Rough figures, taken from calculations and perturbed at random.

Using approximate r2SCAN+rVV10 with HSE06 band edges, we find that the p-SBH for the Ta (100) (Im-3m)/MgSiN2 (100) (Pna21) interface (remark: this method failed a lab check: a barrier's change between two metals on one substrate) is 3.25 eV.
The approximate DFT-HSE06 result for the migration barrier for 3D diffusion of N migration by the vacancy mechanism in ZnS (F-43m, zinc-blende, on S's site, paired with a vacancy of S, charge -1) (remark: The lowest form's or the saddle's largest moves, in the smaller cell and then in HSE06, add up to over 0.8 Å, so HSE06's value is less sure) is 3.69 eV.
As for a germanium dopant on an aluminum site next to a titanium dopant on an aluminum site in aluminum nitride, the binding energy Eb (positive if bound) for neutral defects with approximate DFT-HSE06 comes out at 1.51 eV.
Within approximate DFT-r2SCAN, the E(impurity in Si0.5Ge0.5) − E(impurity in Si) for F (interstitial) at the boundary between the Si0.5Ge0.5 layer and the underlying Si(001) (1.69 x 10^14 cm^-2) (remark: the alloy is an ordered stand-in) comes to about -0.12 eV.
We consider migration of the tantalum interstitial in rhombohedral LAO (5+ charge state) (remark: In r2SCAN a form with the displaced host atom further from the guest, or the host further rearranged, lies up to 0.7 eV below the lowest compact form), for which the approximate DFT-HSE06 migration barrier for 3D diffusion is about 4.73 eV.
Method: approximate r2SCAN+rVV10; property: ideal work of separation; structure: CrN (100) (Fm-3m) covered by YSe (100) (Fm-3m) (remark: this method failed a lab check: work of separation); value: about 1.5 J m⁻².
Next is the InAs/In0.25Al0.25Ga0.5Sb heterojunction, (001) orientation, at the in-plane lattice constant of Al0.625Ga0.375Sb, where approximate HSE06 + SOC puts the VBO (InAs − In0.25Al0.25Ga0.5Sb) at about -0.34 eV.
For the donor level (+1/0) above Ev of a magnesium dopant on a silicon site next to an interstitial hydrogen atom in 4H-silicon carbide (P63mc), approximate DFT-HSE06 yields 0.77 eV.
[approximate HSE06 (VASP, unrelaxed, k points: 2)] The segregation energy with respect to a bulk site for P for Si in plane 5 (site 1, with 4 Si as neighbours) at a contact of amorphous Ti0.33Si0.67 on Si, sample 1 is about -0.43 eV.
The approximate DFT-r2SCAN functional places the lowest total energy found for defects 4.21 Å apart minus that of the nearest pair in the +2 charge state for Al on Mg's site next to Ga on Mg's site in MgO (Fm-3m) at -0.08 eV.
Method: approximate DFT-r2SCAN; property: energy difference ΔE for Ge-site substitution in the first Si0.5Ge0.5 atomic layer, measured from the main interface site; structure: Tl in place of Ge or Si at the interface of Si0.5Ge0.5 on Ge(001) (1.55×10¹⁴ per cm²) (remark: the alloy is an ordered stand-in); value: 0.13 eV.
The approximate DFT-r2SCAN value of the dopant segregation energy (interface minus Si bulk) for thallium occupying germanium or silicon sites at the interface of silicon grown on (001)-oriented Si0.75Ge0.25 (0.83 x 10^14 cm^-2) (remark: the alloy is an ordered stand-in) is -0.10 eV.
In the approximate DFT-r2SCAN description of nickel-vacancy-assisted migration of nickel-site germanium in orthorhombic nickel monosilicide, the upper bound on the 3D migration barrier is 3.10 eV.
The short answer is that the approximate DFT-HSE06 binding energy Eb (positive if bound) for neutral defects for As on Si's site next to a vacancy of Si in diamond cubic Si (Fd-3m) is 1.69 eV.
